{"formula": "Ca3CuON2", "sg": "No. 123", "xc": "ML-r²SCAN", "bulk modulus [GPa]": 103}
{"formula": "TbSb3O9", "sg": "P21/m", "case": "Tb migration by the vacancy mechanism, charge: 3, path: the easiest", "xc": "ML-r2SCAN on a learned potential's paths", "migration barrier [eV]": 3.92}